ML-r2SCAN+rVV10 with HSE06 band edges predicts that R-3m Ba3Nb2O8(01-15) on Pm-3m SrZrO3(100) has a valence band step from the substrate to the film of -1.1 eV.
ML-HSE06 hybrid DFT predicts that BaBeSiO4 (Pna2_1, No. 33) has a high-frequency relative permittivity of 2.9.
ML-r2SCAN+rVV10 predicts that YNi2(111)/Ge2As2Te5(0001) (remark: this method failed a lab check) has a work of separation per unit area of 2.4 J/m2.
ML-r2SCAN meta-GGA predicts that the Y2Sn4Bi4W3Cl2O21(001) surface (P-1, No. 2) has an ionization potential of 6.0 eV.
ML-HSE06 hybrid DFT predicts that a neutral vacancy on the O sublattice (V_O) in ZnSb2O6 (P-31m, No. 162) (O-rich) has a formation energy of 3.6 eV.
ML-r2SCAN meta-GGA gives a neutral vacancy on the O sublattice (V_O) in Mn3Zn4Cu3Re2O18 (P2_1/c, No. 14) (O-rich) a formation energy of 2.8 eV.
ML-r2SCAN meta-GGA predicts that MgNb2Ru5B2 (P4/mbm, No. 127) has a shear modulus μ of 128 GPa.
ML-r2SCAN meta-GGA predicts that Zr5Ni3H12 (P1, No. 1) has a heat of formation of -0.5 eV per atom.
ML-r2SCAN meta-GGA gives Sr2Ni4AuAs3 (P-4m2) a predicted band gap of 0.0 eV.
ML-r2SCAN+rVV10 predicts that CsSnTeS2 (P-1, No. 2) has a bulk modulus of 17 GPa.
ML-r2SCAN meta-GGA gives crystalline Hf3Al on amorphous ZrO2 (remark: a learned potential made the glass) an unrelaxed W_sep of 4.4 J/m2.
ML-r2SCAN meta-GGA predicts that a-SiO2/a-HfO2 (oxide layer: 75% Ge + 25% B) (remark: a learned potential made the glass; this method failed a lab check; the HfO2 is largely crystalline) has a threshold voltage shift ΔVth of -0.11 V.
ML-r2SCAN meta-GGA predicts that SiO2–B2O3–Al2O3 glass (83.7 mol% SiO2, 8.7 mol% B2O3, 7.6 mol% Al2O3) (remark: a learned potential made the glass) has a static k value of 4.0.
ML-r2SCAN meta-GGA predicts that the YPd7Bi2(21-1) surface (P2, No. 3) has a workfunction of 4.3 eV.
ML-r2SCAN meta-GGA gives Ca5AlC3AsSi5O25 (P-1) an average electron effective mass of 1.4 mₑ.
ML-r2SCAN meta-GGA gives a neutral vacancy on the Nb sublattice (V_Nb) in Nb5Ga4 (P6_3/mcm, No. 193) (Nb-rich) a formation energy of 2.2 eV.